Surrogate-model predictions

compound	functional	remark	result
Nb₂GaC (0001) on a Sn (100) substrate	ML-predicted r²SCAN+rVV10	-	work per unit area to separate the interface into two free surfaces 3.22 J/m²
Ca (100) on a TiAlN₂ (001) [rock salt (100)] substrate	ML-predicted r²SCAN+rVV10	-	work per unit area to separate the interface into two free surfaces 0.87 J/m²
ZrRu (111) on a TiB (101) substrate	ML-predicted r²SCAN+rVV10	-	work per unit area to separate the interface into two free surfaces 4.93 J/m²
LuMg (100) on a Nb₃Se₄ (101̄0) substrate	ML-predicted r²SCAN+rVV10	-	work per unit area to separate the interface into two free surfaces 2.03 J/m²
Ta₃N₅ (001) on a MgSc₂S₄ (110) substrate	ML-predicted r²SCAN+rVV10	-	work per unit area to separate the interface into two free surfaces 1.05 J/m²
SiC (111)B (F4̄3m) on a FeSi (100) substrate	ML-predicted r²SCAN+rVV10	-	work per unit area to separate the interface into two free surfaces 3.68 J/m²
Cr₅B₃ (101) on an YbIn (110) substrate	ML-predicted r²SCAN+rVV10	-	work per unit area to separate the interface into two free surfaces 3.34 J/m²
C2/m Ta2Te3(20-1) on Pm-3n Nb3Te(100)	ML-predicted r²SCAN+rVV10	-	work per unit area to separate the interface into two free surfaces 1.65 J/m²
LaMg₂ (100) on a MgSiAs₂ (101) substrate	ML-predicted r²SCAN+rVV10	this method failed a lab check: work of separation	work per unit area to separate the interface into two free surfaces 1.87 J/m²
Fd-3m LaRu2(111) on Fm-3m NiSi2(110)	ML-predicted r²SCAN+rVV10	-	work per unit area to separate the interface into two free surfaces 2.59 J/m²
I-42d CuInSe2(101) on P-3m1 MgBr2(0001)	ML-predicted r²SCAN+rVV10	-	work per unit area to separate the interface into two free surfaces 0.16 J/m²
Nb₅B₆ (010) on a CuS (0001) substrate	ML-predicted r²SCAN+rVV10	-	work per unit area to separate the interface into two free surfaces 3.8 J/m²
Fm-3m Na2S(110) on Fm-3m RbI(110)	ML-predicted r²SCAN+rVV10	-	work per unit area to separate the interface into two free surfaces 0.26 J/m²
P63/mmc Zn(0001) on I4/mcm Zr2Si(101)	ML-predicted r²SCAN+rVV10	-	work per unit area to separate the interface into two free surfaces 2.69 J/m²
TaB₂ (0001) on a Hf (101̄0) substrate	ML-predicted r²SCAN+rVV10	-	work per unit area to separate the interface into two free surfaces 6.73 J/m²
ScB₂ (0001) on a RbErS₂ (0001) substrate	ML-predicted r²SCAN+rVV10	this method failed a lab check: work of separation	work per unit area to separate the interface into two free surfaces 0.57 J/m²
P4/mmm FePt(001) on Pnma FeB(210)	ML-predicted r²SCAN+rVV10	-	work per unit area to separate the interface into two free surfaces 4.52 J/m²
Ti₂N (111) on a Pt₂Ge (101̄0) substrate	ML-predicted r²SCAN+rVV10	-	work per unit area to separate the interface into two free surfaces 4.36 J/m²
RuAl(110) on Al-ended Ti2AlN(0001) (211 MAX structure)	ML-predicted r²SCAN+rVV10	this method has passed no lab check, and failed one on pairs that react	reversible work per unit area to separate the interface into two free surfaces 4.09 J/m²
PtSi (101) on a Ta (110) substrate	ML-predicted r²SCAN+rVV10	-	work per unit area to separate the interface into two free surfaces 4.27 J/m²
YSi (010) on an YPt₃ (110) substrate	ML-predicted r²SCAN+rVV10	-	work per unit area to separate the interface into two free surfaces 4.48 J/m²
Nb (110)/Ni₂B (112)	ML-predicted r²SCAN+rVV10	this method has passed no lab check, and failed one on pairs that react	reversible work per unit area to separate the interface into two free surfaces 4.66 J/m²
PdSi (101) on a FeNi₃ (111) substrate	ML-predicted r²SCAN+rVV10	-	work per unit area to separate the interface into two free surfaces 3.54 J/m²
Sn (101) on a NiMnSb (100) substrate	ML-predicted r²SCAN+rVV10	-	work per unit area to separate the interface into two free surfaces 2.34 J/m²